Machine-learned estimates follow: all values approximate what the named method would give, and none is a calculation or measurement. Some random noise has been added.

ML-r2SCAN+rVV10 | Nb(110) on rock salt-type TiN(110) with 9.1 atoms of Cl per square nanometre where the two meet (remark: this method has passed no lab check, and failed one on pairs that react) | relaxed interfacial work of separation | 0.9 J/m²
Going by ML-HSE06, the association energy (energy released on pairing, with all species neutral) for one Se atom in place of a host Sb atom and Sr substituting for Ga in adjacent positions in the zinc-blende GaSb lattice should be about 2.1 eV.
Going by ML-r2SCAN, the best-site segregation energy (interface minus semiconductor interior) for the TiAl/Si(111) interface with the Cl interstitial (remark: an idealized interface) should be -2.8 eV.
With exchange and correlation described by ML-HSE06, the pairing energy (isolated neutral defects minus neutral pair, positive if bound) for a single Li interstitial next to substitutional Au in germanium is 1.3 eV.
The entry for the Cu_i defect and the Fe_i defect in adjacent positions in the Ga2O3 (C2/m) lattice records the ML-HSE06 neutral binding energy (referenced to the two isolated neutral defects, positive if pairing is favoured) as -0.7 eV.
Evaluating the interstitial-to-cluster binding energy for the S interstitial trapped by a dopant-vacancy complex of composition NV in Si (remark: all defects neutral) with ML-HSE06 gives 5.45 eV.
The ML-HSE06 result for the total vacancy-dopant binding energy of a monovacancy with one Sn and two Be substituted in its first shell in germanium (remark: all defects neutral) is about 1.86 eV.
ML-HSE06 | a complex of a single Si atom replacing N and one Bi atom in place of a host N atom at nearest-neighbour separation in wurtzite GaN | neutral complex binding energy | 1.70 eV
The ML-r2SCAN+rVV10 functional places the relaxed separation work for the Bi(0001)/ZrO2(-111) (baddeleyite structure) boundary decorated with 3.0 atoms of C per square nanometre (remark: this method failed a lab check: a work of adhesion's change between two substrates) at 0.17 J/m².
At the ML-HSE06 level, the pair dissociation energy (energy needed to split the neutral pair into isolated neutral defects) for substitutional Sb on the O site immediately neighbouring Ni on the Ge sublattice in rutile GeO2 is 2.3 eV.
In ML-r2SCAN, the segregation energy per atom (most stable interface position minus a position inside the semiconductor) associated with a single Fe interstitial at the boundary between Ge(111) and a film of TiSi2 (remark: an idealized interface) is about -2.51 eV.
In the case of the Mo(110)/TaN-ended ε-Fe2N-type Ta2N(11-21) stack with 0.75 ML of Ti between the layers (remark: this method has passed no lab check, and failed one on pairs that react), the work of separation from ML-r2SCAN+rVV10 is about 4.79 J/m2.
This section concerns Zn occupying one Si site in the interfacial region of TiGe2/SiGe(001) (remark: an idealized interface), whose interfacial segregation energy (energy at the preferred interface site, taking the semiconductor interior as zero) in ML-r2SCAN is -1.2 eV.
Next is one As atom in place of a host S atom and Hf substituting for Mo side by side in bulk 2H-MoS2, where ML-HSE06 puts the defect-pair binding energy (all species neutral, positive for attraction) at about 0.0 eV.
[ML-r2SCAN] The best-site segregation energy for Bi at a site normally held by Si at the junction of TiAl and Si(001) (remark: an idealized interface) is about -1.5 eV.
For a system consisting of the Y5Ge3/Ge(111) heterointerface hosting Mg at a site normally held by Ge (remark: an idealized interface), the ML-r2SCAN best-site segregation energy (interface minus semiconductor interior) is about -1.4 eV.
The predicted binding energy (separated minus paired, all defects neutral) for one Ni atom adsorbed on the sheet directly beside Ta on the Mo sublattice in monolayer MoS2, using ML-HSE06, is about 1.7 eV.
Based on ML-r2SCAN, the segregation energy (final minus initial energy as the dopant leaves the semiconductor interior for the best interface site) for Se on a host lattice site at the plane of contact between Lu3Si5 and Ge(110) (remark: an idealized interface) is estimated at -2.3 eV.
